ML-r2SCAN meta-GGA gives Sr3Al2SbO9 in P-3m1 an enthalpy of formation of -2.82 eV atom⁻¹.

ML-r2SCAN+U gives a neutral V vacancy in SrNiV2O7 in P21/c (V-rich) a formation enthalpy of 11.16 eV.

ML-r2SCAN meta-GGA predicts that Pd2Mg2Sc in C2/m has an estimated energy gap of 0.00 eV.

ML-HSE06 hybrid DFT gives the Se_{i} defect in Hg3Cd8BaSe11 in I-4 (remark: further charges may be stable) a (0/1+) CTL above the VBM of 0.32 eV.

ML-r2SCAN+rVV10 with HSE06 band edges gives Cr(110) in contact with antifluorite-type Na2O(110) a Schottky barrier to the conduction band of 0.09 eV.

ML-HSE06 hybrid DFT predicts that Rb2US3 in C2/m has an estimated energy gap of 2.51 eV.

ML-r2SCAN meta-GGA predicts that Rh44Mn15Sb in P4/m has an enthalpy of formation of -0.24 eV atom⁻¹.

ML-GGA-PBEsol gives the (211) surface plane of Pt2MgLaSi2 in Fm-3m a WF of 3.76 eV.

ML-r2SCAN meta-GGA predicts that Ge6IrOs2PbO14 in Pm-3 has an enthalpy of formation of -1.26 eV atom⁻¹.

ML-r2SCAN meta-GGA predicts that the (001) surface of Mn2Zn2CdAu8 in C2/m has a surface energy of 0.92 J/m^2.

ML-r2SCAN meta-GGA predicts that Pt2IrCo2 in I4/mmm has a bulk modulus of 250 GPa.

ML-r2SCAN meta-GGA predicts that Ru3Zr2Hf in P4/mmm has an enthalpy of formation of -0.77 eV atom⁻¹.

ML-HSE06 hybrid DFT gives the V_{Al} defect in AlNiY3S7 in P6_3 (remark: further charges may be stable) a (1-/0) CTL above the VBM of 0.97 eV.

ML-r2SCAN, from the Fermi surface predicts that V2NiAu in P4/mmm has a ⟨ħω_p⟩ of 4.30 eV.

ML-r2SCAN+rVV10 predicts that NaLiSn2Br3Cl3 in R3 has a static k value of 12.7.

ML-r2SCAN+rVV10 with HSE06 band edges gives the Fe_{Sn} defect in Sn2CaS3 in P2_1/m (in the growth regime where the defect forms most readily) (remark: further charges may be stable) a defect formation energy E^f for a mid-gap Fermi level of 0.79 eV.